Q: What does an ML model of a dielectric-dependent hybrid+SOC give for the CaZr$_x$Hf$_{1-x}$O$_3$ (x = 0.25)–PbHf$_x$Ge$_{1-x}$O$_3$ (x = 0.5) heterointerface, coherently strained to (001)-oriented Ba$_{0.5}$Pb$_{0.5}$TiO$_3$ (remark: this method failed a lab check)?
A: The electron barrier from the first layer into the second is -2.2 eV.

Task: estimate the ML-r2SCAN result for the (010) surface of LiSi$_3$PN$_6$ (Imm2).
Answer: surface energy 2.1 J/m2

Q: What does ML-r2SCAN give for V$_8$NbY$_7$O$_{32}$ (P4$_2$/mmc) (at a temperature of 300 K)?
A: The isotopically pure lattice thermal conductivity is 4 W/(m K).

Task: estimate the ML-r²SCAN+rVV10 result for a-Ta$_{18}$Y$_{8.5}$Ga$_{6.2}$O$_{67.2}$ (remark: a learned potential made the glass).
Answer: Young's modulus 100 GPa

Task: estimate the ML-r²SCAN+rVV10 result for amorphous germanium-arsenic-antimony-selenium (21 at.% Ge, 8 at.% As, 25 at.% Sb and 46 at.% Se) (remark: a learned potential made the glass).
Answer: formation energy -0.1 eV/atom

Task: estimate the ML-r²SCAN+rVV10 result for P-4m2 InGaSb2(100) [zincblende (110)] covered by Pnma LaCrO3(110) (remark: this method failed a lab check).
Answer: work of separation 0.9 J/m²

Q: What does ML-r²SCAN with HSE06 band edges give for Rh on Ta's site in Ca4RhTaO8 (Cmmm) (remark: further charges may be stable)?
A: The transition level above valence band (0/-1) is 1.1 eV.

Q: What does ML-r2SCAN give for Zn$_2$Ir$_2$SrSi (P2/m)?
A: The plasma frequency is 4.2 eV.

Task: estimate the ML-RPBE result for the (101) surface of RhFe (P4/mmm).
Answer: adsorption energy of H by RPBE -0.5 eV

Q: What does ML-r²SCAN with HSE06 band edges give for a F-for-O substitution ($\mathrm{F_{O}}$) in sodalite-type Al$_6$Ca$_4$O$_{13}$ (at the allowed chemical potentials that minimize its formation energy) (remark: further charges may be stable)?
A: The formation energy with Fermi level in mid gap is -0.9 eV.

Task: estimate the ML-r²SCAN with HSE06 band edges result for the BaGe/SiGe (100) contact (remark: this method failed a lab check).
Answer: electron barrier 0.6 eV

Task: estimate the ML-r²SCAN+rVV10 result for a-Ga$_{18.9}$Si$_{16.1}$Zr$_{5.2}$O$_{37.7}$N$_{22.1}$ (remark: a learned potential made the glass).
Answer: Young's modulus 129 GPa

Q: What does ML-PBEsol give for AgLaCa$_2$ (P4mm)?
A: The shear modulus is 15 GPa.

Task: estimate the ML-r2SCAN result for an isolated Ru solute atom in Mo (Im-3m).
Answer: heat of solution from its element 0.6 eV

Task: estimate the ML model of a dielectric-dependent hybrid+SOC result for K0.5Ag0.5Ta0.75Nb0.25O3/PbTiO3 on NdScO3(001) (remark: this method failed a lab check).
Answer: electron barrier from the first layer into the second -0.1 eV

Q: What does ML-r²SCAN+rVV10 with HSE06 band edges give for I4/mcm Fe2B(101) on Fd-3m C(110), fit 2 (remark: this method failed a lab check)?
A: The electron barrier is 4.2 eV.